Estimates for ideal, clean interfaces

{"compound": "Pb(110) on an As2Se3(010) substrate", "method": "ML-estimated r²SCAN+rVV10", "remark": "this method failed a lab check: work of separation", "work of separation [J/m2]": 0.41}
{"compound": "Pm-3m HfRu(100) on I41/amd Sn(101)", "method": "ML-estimated r²SCAN+rVV10", "work of separation [J/m2]": 3.69}
{"compound": "YbSi2(11-20) on a MgCl2(0001) substrate", "method": "ML-estimated r²SCAN+rVV10", "remark": "this method failed a lab check: work of separation", "work of separation [J/m2]": 0.31}
{"compound": "LaRu2(110) on a LaTaO4(100) substrate", "method": "ML-estimated r²SCAN+rVV10", "remark": "this method failed a lab check: work of separation", "work of separation [J/m2]": 1.61}
{"compound": "P-6m2 NbN(10-12) on Pa-3 ZnSe2(100)", "method": "ML-estimated r²SCAN+rVV10", "remark": "this method failed a lab check: work of separation", "work of separation [J/m2]": 3.29}
{"compound": "ThGe(100) on a CuSe2(010) substrate", "method": "ML-estimated r²SCAN+rVV10", "work of separation [J/m2]": 1.77}
{"compound": "Pm-3m HoHg(111) on P63/mmc Zr3Al3C5(0001)", "method": "ML-estimated r²SCAN+rVV10", "work of separation [J/m2]": 2.32}
{"compound": "I4/mmm Gd2BiO2(101) on P63/mcm Zr5Si3(0001)", "method": "ML-estimated r²SCAN+rVV10", "work of separation [J/m2]": 2.3}
{"compound": "MoB2(10-14) on a Pt(100) substrate", "method": "ML-estimated r²SCAN+rVV10", "work of separation [J/m2]": 4.58}
{"compound": "LaTaO4(100) on a ZnO(11-20) substrate", "method": "ML-estimated r²SCAN+rVV10", "work of separation [J/m2]": 1.05}
{"compound": "Co2AlSi2(0001) on an InSb(100) substrate", "method": "ML-estimated r²SCAN+rVV10", "remark": "this method failed a lab check: work of separation", "work of separation [J/m2]": 1.07}
{"compound": "HfN(100) on an Yb(111) substrate", "method": "ML-estimated r²SCAN+rVV10", "work of separation [J/m2]": 1.69}